Estimated by a model fitted to DFT

According to estimated r²SCAN+rVV10, Pnnm OsSb2 (101) on I4/mmm K2UO4 (001) has a work of separation of 0.4 J/m².